README: all listed values are machine-learned estimates of what the stated method would give and should not be cited as calculations or measurements. Some random noise has been added.

In this work, the pair binding energy for neutral defects (energy released on pairing) for As_N-Mg_Al in wurtzite aluminium nitride (P6₃mc, No. 186) at the estimated HSE06 level is 0.7 eV.
If estimated HSE06 is used for a defect pair of a Ca-on-Al substitution and a S-on-O substitution in alpha-Al2O3, the resulting E_bind for neutral defects (positive means attraction) is 0.68 eV.
Based on estimated HSE06, the E_bind (isolated defects minus complex) for neutral defects for an arsenic–nickel defect pair (As(Te)–Ni(i)) in zinc telluride (F-43m, cubic) is estimated at 2.1 eV.
The binding energy of the complex (positive means attraction) for neutral defects that estimated HSE06 assigns to a Zn_Sn-F_i pair in α-SnO (P4/nmm, no. 129) is 1.83 eV.
For the pair binding energy (neutral pair from neutral constituents, > 0 is attractive) of the Ta_Mo–Bi_S center in 2H-MoS₂ (#194), estimated HSE06 yields about 0.28 eV.
